Within ML-r2SCAN, HoSCl in P4/nmm is found to have an n-type DOS effective mass of 0.59 m_e.
K3Rb4Ag2Sb3O12 in C2/m was studied in ML-r2SCAN, where its n-type DOS effective mass equals 0.49 m_e.
Rb2U3WO12 in P-1 was studied in ML-r2SCAN+U, where its n-type DOS effective mass equals 18.1 m_e.
TlMo3Cl8 in Cmce was studied in ML-r2SCAN, where its n-type DOS effective mass equals 10.5 m_e.